Surrogate-model predictions (not simulated directly).

AlAs0.625P0.375/InAs on InP(001) was studied in ML-HSE06 with spin–orbit coupling (remark: this method failed a lab check), where its VBO (AlAs0.625P0.375 − InAs) equals -0.59 eV.
the AlAs/AlAs0.4375Sb0.5625 heterojunction grown on InP(110) was studied in ML-HSE06 with spin–orbit coupling (remark: this method failed a lab check), where its VBO (AlAs − AlAs0.4375Sb0.5625) equals -0.50 eV.
the GaAs0.4375Sb0.5625/Hg0.5Cd0.5S0.9375Se0.0625 heterojunction grown on ZnTe(001) was studied in ML-HSE06 with spin–orbit coupling (remark: this method failed a lab check), where its VBO (GaAs0.4375Sb0.5625 − Hg0.5Cd0.5S0.9375Se0.0625) equals 1.17 eV.
Within ML-HSE06 with spin–orbit coupling, GaAs/In0.125Ga0.875As0.6875Sb0.3125 on AlAs(001) (remark: this method failed a lab check) is found to have a VBO (GaAs − In0.125Ga0.875As0.6875Sb0.3125) of -0.51 eV.
the In0.1875Ga0.8125As/In0.125Ga0.875As heterojunction grown on GaSb(001) was studied in ML-HSE06 with spin–orbit coupling (remark: this method failed a lab check), where its VBO (In0.1875Ga0.8125As − In0.125Ga0.875As) equals -0.02 eV.
Within ML-HSE06 with spin–orbit coupling, the In0.375Ga0.625As/In0.3125Al0.375Ga0.3125As heterojunction grown on GaAs0.5625P0.4375(001) (remark: this method failed a lab check) is found to have a VBO (In0.375Ga0.625As − In0.3125Al0.375Ga0.3125As) of 0.23 eV.
the AlAs/GaP heterojunction grown on GaAs(001) was studied in ML-HSE06 with spin–orbit coupling (remark: this method failed a lab check), where its VBO (AlAs − GaP) equals -0.29 eV.
the AlAs0.625P0.375/In0.0625Al0.3125Ga0.625As heterojunction grown on GaP(001) was studied in ML-HSE06 with spin–orbit coupling (remark: this method failed a lab check), where its VBO (AlAs0.625P0.375 − In0.0625Al0.3125Ga0.625As) equals -0.68 eV.
AlAs0.75Sb0.25/In0.375Ga0.625P on GaP0.9375Sb0.0625(001) was studied in ML-HSE06 with spin–orbit coupling (remark: this method failed a lab check), where its VBO (AlAs0.75Sb0.25 − In0.375Ga0.625P) equals 0.49 eV.
Within ML-HSE06 with spin–orbit coupling, Hg0.0625Zn0.0625Mg0.875Te/CdSe on CdTe(001) (remark: this method failed a lab check) is found to have a VBO (Hg0.0625Zn0.0625Mg0.875Te − CdSe) of -0.02 eV.
Within ML-HSE06 with spin–orbit coupling, the GaN/In0.0625Al0.0625Ga0.875N heterojunction grown on AlN(0001) (remark: this method failed a lab check) is found to have a VBO (GaN − In0.0625Al0.0625Ga0.875N) of -0.08 eV.
the In0.375Al0.625As0.5625P0.4375/Al0.25Ga0.75P heterojunction grown on InP(001) was studied in ML-HSE06 with spin–orbit coupling (remark: this method failed a lab check), where its VBO (In0.375Al0.625As0.5625P0.4375 − Al0.25Ga0.75P) equals -0.23 eV.
the In0.625Al0.3125Ga0.0625As/GaP0.3125Sb0.6875 heterojunction grown on GaAs0.5625Sb0.4375(001) was studied in ML-HSE06 with spin–orbit coupling (remark: this method failed a lab check), where its VBO (In0.625Al0.3125Ga0.0625As − GaP0.3125Sb0.6875) equals -0.60 eV.
Within ML-HSE06 with spin–orbit coupling, the GaAs0.25Sb0.75/GaAs0.8125P0.1875 heterojunction grown on In0.375Al0.625As(001) (remark: this method failed a lab check) is found to have a VBO (GaAs0.25Sb0.75 − GaAs0.8125P0.1875) of 0.61 eV.
the Ge/Si0.9375Sn0.0625 heterojunction grown on Si0.75Ge0.25(001) was studied in ML-HSE06 with spin–orbit coupling (remark: this method failed a lab check), where its VBO (Ge − Si0.9375Sn0.0625) equals 0.80 eV.
Within ML-HSE06 with spin–orbit coupling, the Si0.40625Ge0.59375/ZnS0.375Te0.625 heterojunction grown on Zn0.625Cd0.375Se(001) (remark: this method failed a lab check) is found to have a VBO (Si0.40625Ge0.59375 − ZnS0.375Te0.625) of 0.71 eV.
the In0.25Al0.75As/Al0.0625Ga0.9375As heterojunction grown on In0.375Al0.625As(001) was studied in ML-HSE06 with spin–orbit coupling (remark: this method failed a lab check), where its VBO (In0.25Al0.75As − Al0.0625Ga0.9375As) equals -0.49 eV.
the AlAs/Hg0.6875Cd0.3125S heterojunction grown on GaSb(001) was studied in ML-HSE06 with spin–orbit coupling (remark: this method failed a lab check), where its VBO (AlAs − Hg0.6875Cd0.3125S) equals 0.43 eV.
the In0.125Al0.875As/In0.5625Al0.4375P heterojunction grown on In0.75Al0.25As(001) was studied in ML-HSE06 with spin–orbit coupling (remark: this method failed a lab check), where its VBO (In0.125Al0.875As − In0.5625Al0.4375P) equals 0.18 eV.
the In0.6875Ga0.3125As/Hg0.125Zn0.25Cd0.3125Mg0.3125Se heterojunction grown on In0.75Al0.25As(001) was studied in ML-HSE06 with spin–orbit coupling (remark: this method failed a lab check), where its VBO (In0.6875Ga0.3125As − Hg0.125Zn0.25Cd0.3125Mg0.3125Se) equals 0.92 eV.
Within ML-HSE06 with spin–orbit coupling, Zn0.625Mg0.375S0.9375Te0.0625/Zn0.6875Mg0.3125Se on GaAs(001) (remark: this method failed a lab check) is found to have a VBO (Zn0.625Mg0.375S0.9375Te0.0625 − Zn0.6875Mg0.3125Se) of -0.20 eV.
Within ML-HSE06 with spin–orbit coupling, the Al0.375Ga0.625P/In0.1875Al0.8125As0.625P0.375 heterojunction grown on Al0.125Ga0.875P(001) (remark: this method failed a lab check) is found to have a VBO (Al0.375Ga0.625P − In0.1875Al0.8125As0.625P0.375) of -0.32 eV.
the AlAs0.75Sb0.25/Al0.4375Ga0.5625As heterojunction grown on GaAs(001) was studied in ML-HSE06 with spin–orbit coupling (remark: this method failed a lab check), where its VBO (AlAs0.75Sb0.25 − Al0.4375Ga0.5625As) equals 0.18 eV.
Within ML-HSE06 with spin–orbit coupling, the In0.8125Ga0.1875As/In0.5Ga0.5As0.875Sb0.125 heterojunction grown on InAs0.0625P0.9375(001) (remark: this method failed a lab check) is found to have a VBO (In0.8125Ga0.1875As − In0.5Ga0.5As0.875Sb0.125) of -0.08 eV.